Estimated by a model fitted to DFT

formula & method & remark & result \\
\hline
HfB2(0001)/SrCuAs(0001) junction & ML-predicted r2SCAN+rVV10 & this method failed a lab check: work of separation & separation work 1.5 J m⁻² \\
Pt(001)/N-terminated Ta2N(11−21) (ε-Fe2N structure) & ML-predicted r2SCAN+rVV10 & this method has passed no lab check, and failed one on pairs that react & ideal work of separation (W_sep) 3.3 J m⁻² \\
ZnSb2O6(100)/RbCl(100) junction & ML-predicted r2SCAN+rVV10 & - & separation work 0.4 J m⁻² \\
SiTe2(0001)/Al(110) junction & ML-predicted r2SCAN+rVV10 & - & separation work 1 J m⁻² \\
PbCl2(001)/Mg3Sb2(0001) junction & ML-predicted r2SCAN+rVV10 & - & separation work 0.8 J m⁻² \\
Sr(0001)/CaCrO4(100) junction & ML-predicted r2SCAN+rVV10 & this method failed a lab check: work of separation & separation work 2.5 J m⁻² \\
PtGeSe(010)/NiO(100) junction & ML-predicted r2SCAN+rVV10 & - & separation work 1 J m⁻² \\
Mo5Si3(100)/TbZn(100) junction & ML-predicted r2SCAN+rVV10 & - & separation work 3.7 J m⁻² \\